crystal; space group; theory; ρ(300 K) [μΩ·cm]
tetragonal GaPdAg3O4; P4/nmm, #129; ML-DFT (r2SCAN); 33.9
rock-salt yttrium monoxide; -; ML-DFT-PBEsol; 20.4
cubic Ta4C3N; Pm-3m, #221; ML-PBEsol + spin-orbit coupling; 18.7
rhombohedral PuBi2Te4; R-3m, #166; ML-PBEsol + spin-orbit coupling; 174
ErMn12; I4/mmm; ML-DFT (r2SCAN); 98
Al7Cr2Sn9Ge3Au2; P21/c; ML-DFT-PBEsol; 69
orthorhombic Ga2MnTiB2; Pmn21, #31; ML-DFT (r2SCAN); 41.2
monoclinic AgPd4Se; P21/m, #11; ML-DFT (r2SCAN); 37.0
orthorhombic CuMo; Pmma, #51; ML-DFT (r2SCAN); 12.7
cubic NiCo2Te4; Fd-3m, #227; ML-DFT (r2SCAN); 38.9
tetragonal ordered Mg2.5Hg0.5Ga; I4/mcm, #140; ML-DFT-PBEsol; 18.0
hexagonal Ni2B3; P63/mmc, #194; ML-DFT-PBEsol; 14.7
monoclinic Sn3TeSe3; P21/m, #11; ML-DFT (r2SCAN); 123
tetragonal Au2Pt3; P4/m, #83; ML-DFT (r2SCAN); 15.1
rhombohedral In9Au6Mg2Ca2; R-3m, #166; ML-DFT-PBEsol; 22.4
tetragonal CoLaSe3; I4mm, #107; ML-DFT (r2SCAN); 67
monoclinic ordered NiGe0.25Si0.75; Pm, #6; ML-DFT-PBEsol; 9.8
hexagonal Ga2Mg3Sr; P6/mmm, #191; ML-DFT (r2SCAN); 25.6
orthorhombic AgY2; Pnma, #62; ML-DFT (r2SCAN); 104
monoclinic In8Zn3Rh; P2/m, #10; ML-DFT (r2SCAN); 18.7
rhombohedral MoZr2CN2; R-3m, #166; ML-DFT-PBEsol; 38.5
tetragonal Zn2Ir2Dy; I4/mmm, #139; ML-DFT (r2SCAN); 22.0
orthorhombic Sn2La; Cmcm, #63; ML-DFT (r2SCAN); 35.5
monoclinic Ti31S32; Cm, #8; ML-PBEsol + spin-orbit coupling; 128
monoclinic V6Nb3Rb3Ge10; P2, #3; ML-DFT (r2SCAN); 109
trigonal ordered Ba0.75Sr0.25Cu; P3m1, #156; ML-DFT (r2SCAN); 31.5
hexagonal ordered MoGe0.5Si0.5; P-6m2, #187; ML-DFT-PBEsol; 26.4
Ni6Ga2B; P-62m; ML-DFT-PBEsol; 15.1
orthorhombic Fe3Hf6Y2Si8; Pnma, #62; ML-DFT (r2SCAN); 135
Ge3Te; P-6m2; ML-DFT (r2SCAN); 26.4
monoclinic Sn2Au5Sb2; C2/m, #12; ML-DFT (r2SCAN); 38.3
cubic Zn3Ti2Si; Fd-3m, #227; ML-DFT (r2SCAN); 72